# Approximate values from a learned model for known or invented materials (not first-principles results)

[ML-HSE06 hybrid DFT] As2SeS2 (P2_1/c), point defect Pd_As (remark: further charges may be stable): (+/0) donor level above the valence band = 0.26 eV
[ML-HSE06 hybrid DFT] zinc metatitanate (ZnTiO3) (R3c), point defect H_i (remark: further charges may be stable): (+/0) donor level above the valence band = 3.80 eV
[ML-HSE06 hybrid DFT] VO(H2PO4)2 (P4/ncc), point defect C_O (remark: further charges may be stable): (+/0) donor level above the valence band = 1.74 eV
[ML-HSE06 hybrid DFT] CaNi3SiN4 (I4_1/a), point defect Mn_Ni (remark: further charges may be stable): (+/0) donor level above the valence band = 1.10 eV
[ML-r2SCAN+rVV10 with HSE06 band edges] Ba4Sb2O (I4/mmm), point defect Vac_O (remark: further charges may be stable): (+/0) donor level above the valence band = 1.15 eV
[ML-HSE06 hybrid DFT] CH8BN (Pnma), point defect Ge_B (remark: further charges may be stable): (+/0) donor level above the valence band = 4.47 eV
[ML-HSE06 hybrid DFT] Ba3Y2As4 (C2/c), point defect N_As (remark: further charges may be stable): (+/0) donor level above the valence band = 0.06 eV
[ML-HSE06 hybrid DFT] Ag3AuSeS (I2_13), point defect Se_Au (remark: further charges may be stable): (+/0) donor level above the valence band = 0.79 eV
[ML-DD-RSH-CAM] NdVO3 (Pnma), point defect Va_O (remark: further charges may be stable; 4f levels left out): (+/0) donor level above the valence band = 2.30 eV
[ML-DD-RSH-CAM] Na2NiH6 (Fm-3m), point defect Ni_i (remark: further charges may be stable): (+/0) donor level above the valence band = 4.05 eV
[ML-DD-RSH-CAM] K3BAs2 (C2/c), point defect H_i (remark: further charges may be stable): (+/0) donor level above the valence band = 1.07 eV
[ML-HSE06 hybrid DFT] Bi3AsSe3 (P2_1/m), point defect Se_As (remark: further charges may be stable): (+/0) donor level above the valence band = 0.53 eV
[ML-r2SCAN+rVV10 with HSE06 band edges] Sc2SnSe (I-42d), point defect Mg_i (remark: further charges may be stable): (+/0) donor level above the valence band = 0.61 eV
[ML-HSE06 hybrid DFT] SrRh2Se4 (P-6), point defect Se_Sr (remark: further charges may be stable): (+/0) donor level above the valence band = 0.27 eV
[ML-HSE06 hybrid DFT] PtO3 (P21/m), As on O's site (remark: further charges may be stable): (+/0) donor level above the valence band = 1.03 eV
[ML-DD-RSH-CAM] Ca4As6O19 (I23), point defect Vac_O (remark: further charges may be stable): (+/0) donor level above the valence band = 4.75 eV
[ML-DD-RSH-CAM] CdSnAs2 (I-42d), As vacancy (remark: further charges may be stable): (+/0) donor level above the valence band = 0.28 eV
[ML-HSE06 hybrid DFT] Cs4ON10 (C2), F on O's site (remark: further charges may be stable): (+/0) donor level above the valence band = 1.37 eV
[ML-DD-RSH-CAM] Si3GeO8 (Immm), point defect Cr_Ge (remark: further charges may be stable): (+/0) donor level above the valence band = 0.90 eV
[ML-DD-RSH-CAM] Ba2GaO3F (P4/nmm), point defect Vac_O (remark: further charges may be stable): (+/0) donor level above the valence band = 3.81 eV
[ML-HSE06 hybrid DFT] Na8Al2Ge3TeN6 (P6_3/m), point defect Vac_Te (remark: further charges may be stable): (+/0) donor level above the valence band = 1.03 eV
[ML-r2SCAN with HSE06 band edges] strontium zincate (SrZnO2) (P3m1), point defect Cr_Zn (remark: further charges may be stable): (+/0) donor level above the valence band = 2.85 eV
[ML-r2SCAN with HSE06 band edges] RbTmO2 (R-3m), vanadium dopant on a thulium site (remark: further charges may be stable; 4f levels left out): (+/0) donor level above the valence band = 2.73 eV
[ML-r2SCAN+rVV10 with HSE06 band edges] molybdenum(IV) telluride (MoTe2) (P6_3/mmc), point defect H_i (remark: further charges may be stable): (+/0) donor level above the valence band = 0.94 eV
[ML-HSE06 hybrid DFT] MgAlPSe (R3m), point defect Vac_P (remark: further charges may be stable): (+/0) donor level above the valence band = 1.91 eV
[ML-r2SCAN with HSE06 band edges] CaZrGeO5 (P-1), point defect Nb_Zr (remark: further charges may be stable): (+/0) donor level above the valence band = 3.95 eV
[ML-HSE06 hybrid DFT] K2CuVSe2S2 (C2/c), point defect Si_K (remark: further charges may be stable): (+/0) donor level above the valence band = 1.01 eV
[ML-r2SCAN with HSE06 band edges] gadolinium orthoniobate (GdNbO4) (P2/c), point defect Zr_Gd (remark: further charges may be stable): (+/0) donor level above the valence band = 4.16 eV
[ML-r2SCAN with HSE06 band edges] AgZn2InS4 (I-42m), point defect Sr_Ag (remark: further charges may be stable): (+/0) donor level above the valence band = 2.15 eV
[ML-r2SCAN with HSE06 band edges] InAlN2 (Pmc2_1), point defect Sn_In (remark: further charges may be stable): (+/0) donor level above the valence band = 2.48 eV
[ML-r2SCAN+rVV10 with HSE06 band edges] BeZn3Te4 (P-43m), vanadium dopant on a beryllium site (remark: further charges may be stable): (+/0) donor level above the valence band = 0.71 eV
[ML-r2SCAN with HSE06 band edges] SnGe2O6 (C2/c), P on Ge's site (remark: further charges may be stable): (+/0) donor level above the valence band = 4.08 eV